Fd-3m PrPt2(110) on P63/mmc SrCuAs(0001) by ML-r2SCAN+rVV10 with HSE06 band edges (remark: this method failed a lab check; 4f levels left out) -> n-type barrier height 0.66 eV
ScGaGe2 (space group Cmcm), (001) surface by ML-r²SCAN -> surface formation energy 0.81 J m⁻²
CoPt3Se8 (space group R-3m) by ML-r²SCAN -> formation energy from the elements -0.38 eV per atom
a-AgSbTe (atomic ratio Ag:Sb:Te = 4:41:55) by ML-r2SCAN+rVV10 (remark: a learned potential made the glass) -> Young's modulus of elasticity 21.8 GPa
amorphous Nb83W17 oxide by ML-r²SCAN (remark: a learned potential made the glass) -> dielectric constant κ (static) 20.2
InxAl1−xAs (x = 0.75)/Zn0.4375Cd0.5625S0.6875Te0.3125 heterojunction on AlAs0.5625Sb0.4375(001) by ML-HSE06+SOC (remark: this method failed a lab check) -> CBO (Zn0.4375Cd0.5625S0.6875Te0.3125 relative to In0.75Al0.25As) 0.15 eV
Zr3CoAsC4 (space group R3m) by ML-r2SCAN+rVV10 -> formation energy from the elements -0.53 eV per atom
arsenene monolayer on a Ni (111) electrode by ML-r2SCAN+rVV10 -> unrelaxed interfacial cleavage energy 1.70 J m⁻²
MgAlGe3 (space group I4mm), (100) facet by ML-RPBE -> hydrogen adsorption energy calculated with the RPBE functional 0.03 eV
K(OH)F (space group P212121) by ML-r²SCAN -> effective mass of holes 21.2 m₀
Sr2TiO4 (001)/Tl (0001) interface by ML-r2SCAN+rVV10 (remark: this method failed a lab check) -> ideal work of separation 0.56 J m⁻²
Mg6CoRu5 (space group Cmmm) by ML-r²SCAN -> predicted energy gap 0.00 eV
Mg4Ir2Si5 (space group P2/m) by ML-r²SCAN -> predicted energy gap 0.00 eV
body-centered cubic Au, dilute Cr impurity by ML-r²SCAN -> enthalpy of dissolution of the solute from its elemental form -0.22 eV
BaSrPb2O6 (space group Pmn21), neutral O vacancy, O-rich by ML-r²SCAN -> E_form 1.75 eV
CdCN3H6I3 (space group Cc) by ML-G0W0 with spin-orbit coupling -> predicted energy gap 4.83 eV
Ta4Al3Si3GeRu2 (space group P3m1), (11-21) surface by ML-r²SCAN -> work function Φ 4.43 eV
cubic TiRu (110) contact on rhombohedral CaSnO3 (0001) by ML-r2SCAN+rVV10 with HSE06 band edges (remark: this method failed a lab check) -> n-type barrier height -0.07 eV
FrGe2F5 (space group Pmn21) by ML-HSE -> predicted energy gap 5.27 eV
InZrSbO6 (space group P-31c) by ML-r²SCAN -> effective mass of electrons 0.39 m₀
Na8ZrAs4 (space group Fd-3m) by ML-r²SCAN (remark: without LO-TO splitting) -> ω_max(Γ) 268 1/cm
Mo2N (space group Fd-3m), (111) surface by ML-RPBE -> chlorine adsorption energy calculated with the RPBE functional -1.58 eV
Mn3P (space group Cmcm), (110) facet by ML-r²SCAN -> work function Φ 3.93 eV
BaNi2Ga5 (space group Immm) by ML-r²SCAN -> modulus of elasticity in shear 47.5 GPa